Surrogate-model predictions

## Pm(0001)/MoC(10-11)
surrogate r2SCAN+rVV10 results
work of separation per unit area: 3.24 J m-2

## Ta2Se(001)/Zr(0001)
surrogate r2SCAN+rVV10 results
work of separation per unit area: 1.95 J m-2

## PdCu3(100)/Ni2B(101)
surrogate r2SCAN+rVV10 results
work of separation per unit area: 3.7 J m-2

## Y2C3(100)/Pb2ZrTiO6(110) [perovskite (100)]
surrogate r2SCAN+rVV10 results
remark: this method failed a lab check: work of separation
work of separation per unit area: 2.12 J m-2